Machine-learning estimates, not calculations

A single Mg atom replacing Zn immediately neighbouring Ga on the O sublattice in wurtzite ZnO was studied in ML-HSE06, where its binding energy (positive if they attract) (between neutral defects) equals -0.05 eV.
The W_Y-C_i complex in cubic Y2O3 (Ia-3) was studied in estimated HSE06, where its binding energy of the +2 complex equals 1.55 eV.
Within ML-predicted HSE06, one Be atom in place of a host Al atom in the first coordination shell of the F_O substitutional defect in sapphire (Al2O3) is found to have a pair binding energy (Be_Al(0) + F_O(+1) → Be_Al–F_O(+1)) of 0.49 eV.
Within surrogate HSE06, substitutional P on the Si site next to the Y_Si substitutional defect in β-Si3N4 is found to have a defect-pair binding energy for P_Si(-1) + Y_Si(-1) → P_Si–Y_Si(-2) of 0.13 eV.
Within surrogate HSE06, Ag on Si's site next to Se on Si's site in silicon is found to have a binding energy (positive if they attract) (Ag_Si(-1) + Se_Si(+1) → Ag_Si–Se_Si(0)) of 2.13 eV.
Within estimated HSE06, interstitial Cr next to interstitial H in cubic BAs is found to have a reaction energy gain for Cr_i(+1) + H_i(0) → Cr_i–H_i(+1) of 0.98 eV.
Within ML-HSE06, the V_Al-Cu_i pair in rhombohedral LaAlO3 is found to have a pair binding energy at total charge +2 of 2.26 eV.
One Ca atom in place of a host Sc atom immediately neighbouring one Li atom in place of a host Sc atom in bixbyite Sc2O3 was studied in ML-estimated HSE06, where its binding energy of the -3 complex equals -0.38 eV.
Within estimated HSE06, scandium in place of one silicon atom paired with interstitial beryllium in low quartz (SiO2) is found to have a complex binding energy with E_F at mid-gap of 3.04 eV.
Within ML-HSE06, substitutional Ti on the Ga site directly beside Ge at a site normally held by In in In0.5Ga0.5As, with In and Ga in alternate (001) planes (the real alloy is mostly random) is found to have a binding energy, neutral complex from neutral partners of -0.28 eV.
One W atom in place of a host B atom paired with interstitial Ni at nearest-neighbour distance in c-BN was studied in surrogate HSE06, where its fixed-charge binding energy for W_B(+1) + Ni_i(0) → W_B–Ni_i(+1) equals 1.63 eV.
Within surrogate HSE06, the nearest-neighbour configuration of one Mg atom in place of a host Mo atom and Ta substituting for Mo in molybdenite (MoS2) (P63/mmc) is found to have a pair binding energy (Mg_Mo(-3) + Ta_Mo(-1) → Mg_Mo–Ta_Mo(-4)) of -1.3 eV.
Within estimated HSE06, a complex of gallium replacing a silicon atom and a Si_i interstitial in 4H-SiC (P63mc) is found to have a complex binding energy for total charge 0 of 0.83 eV.
The Y_Be-Co_i pair in wurtzite BeO was studied in ML-estimated HSE06, where its binding energy at E_F = the conduction band's bottom equals 1.54 eV.
Interstitial Be with Cr at an interstitial site as its nearest neighbour in zinc-blende ZnS was studied in ML-HSE06, where its binding energy (positive if they attract) (Be_i(+2) + Cr_i(0) → Be_i–Cr_i(+2)) equals 0.63 eV.
Interstitial C and Ti substituting for Mg on neighbouring sites in MgO (Fm-3m) was studied in ML-HSE06, where its neutral complex dissociation energy equals 2.26 eV.